# Surrogate-model predictions (not calculations)

We ran ML-r²SCAN+rVV10 on Al3PS3 (Pmn21) and found that its enthalpy of formation is -1.06 eV atom⁻¹.
When single-layer BiOBr contacted by Rh (100) is calculated with ML-r²SCAN+rVV10, the energy per unit area to separate the interface into unrelaxed slabs is 0.76 J/m2.
We ran ML-r²SCAN+U on calcium rhodium oxide (CaRh₂O₄) (Pnma, No. 62) (remark: without LO-TO splitting) and found that its highest Γ-point phonon frequency is 658 cm-1.
We ran ML-r²SCAN+rVV10 on intermetallic Ba₂MgPd₄Bi₃ (P-4m2, No. 115) and found that its bulk modulus B0 is 70 GPa.
When a neutral Te vacancy in KSc2Te4 (R-3m) (Te-rich) is calculated with ML-r²SCAN+rVV10, the ΔEf is 0.64 eV.
When Al₀.₇₇In₀.₂₃O₁.₅ glass is calculated with ML-r²SCAN with HSE06's shift (remark: a learned potential made the glass; this method failed a lab check), the estimated band gap energy by the Tauc method is 3.92 eV.
When Ge₀.₂₄Sb₀.₁Se₀.₆₆ glass is calculated with ML-r²SCAN+D3 (remark: a learned potential made the glass), the estimated bandgap without tail states is 1.73 eV.
When monolayer ZrNCl on Tl(0001) is calculated with ML-r²SCAN+rVV10 with HSE06 band edges (remark: this method failed a lab check), the n-type Schottky barrier is 0.10 eV.